Surrogate-model predictions

formula & case & method & binding energy ((Ba_{Hf}-Si_{O})^{-4} from Ba_{Hf}^{-2} + Si_{O}^{-2}, energy released on pairing) [eV] \\
\hline
m-hafnia & Ba_{Hf}–Si_{O} & surrogate HSE06 & -0.59 \\